Neural-network predictions for real and hypothetical materials

| Compound | Symmetry | Functional | Predicted band gap [eV] |
|---|---|---|---|
| Mg5HgS6 | C2/c | ML-DFT-r2SCAN | 1.77 |